Neural-network predictions (not simulated directly)

| Formula | Symmetry | System | Theory | Remark | Result |
|---|---|---|---|---|---|
| As4 Cd1 Cs1 Mg8 Ni12 | #47 | - | ML-r²SCAN | - | bulk modulus 57 GPa |
| F15 Ga2 Mn3 Sc1 | #71 | - | ML-r2SCAN+U and HSE06 | - | static dielectric constant 7.5 |
| Cr2 Ge1 O11 Sc2(0001) | #148 | - | ML-r2SCAN+rVV10 | - | surface energy 0.41 J/m2 |
| Bi1 Ca2 O6 Sb1 | #14 | Bi on the Sb site | an ML model of the study of a defect (r2SCAN+rVV10, against HSE06's band edges, with one trapped carrier's self-interaction removed) | further charges may be stable | defect's formation energy in mid-gap, under the growth that favours it 0.38 eV |
| Fm-3m Co2MnGe(100) on P63/mmc PtSn(10-10) | - | - | ML-r2SCAN+rVV10 | this method failed a lab check | work of separation 2.81 J/m² |
| F-43m CdTe(110) on Cmcm InPO4(011) | - | - | ML-r2SCAN+rVV10 | this method failed a lab check | work of separation 0.63 J/m² |
| In1 Rh1 Tb1(0001) | #189 | - | an ML model of the study of adsorption in HSE06+D4 (starting from r2SCAN's structures) | - | adsorption energy of S by HSE06+D4 -2.86 eV |
| Rb2YSi4O10F | I4/m | - | ML-r²SCAN | - | electronic permittivity 2.45 |